Estimates for ideal, clean interfaces

ML-predicted r2SCAN+rVV10 run on Ni3C (10-14)/TaTe4 (110) finished: W_sep = 2.11 J/m²
ML-predicted r2SCAN+rVV10 run on CoAl (110)/Rb3AuO (110) (remark: this method failed a lab check: work of separation) finished: W_sep = 0.42 J/m²
ML-predicted r2SCAN+rVV10 run on Pm-3m ScRh3(110) on F-43m ScNiBi(110) (remark: this method failed a lab check: work of separation) finished: W_sep = 3.12 J/m²
ML-predicted r2SCAN+rVV10 run on NbO (110)/BaCu2O2 (001) (remark: this method failed a lab check: work of separation) finished: W_sep = 1.63 J/m²
ML-predicted r2SCAN+rVV10 run on Nb (111)/PtSi (101) finished: W_sep = 3.87 J/m²
ML-predicted r2SCAN+rVV10 run on LuIr2 (100)/CaSb2O6 (10-12) (remark: this method failed a lab check: work of separation) finished: W_sep = 3.18 J/m²
ML-predicted r2SCAN+rVV10 run on ZnSb (100)/NaCl (110) finished: W_sep = 0.18 J/m²
ML-predicted r2SCAN+rVV10 run on TiRu (100)/CuCrO2 (01-12) (remark: this method failed a lab check: work of separation) finished: W_sep = 3.18 J/m²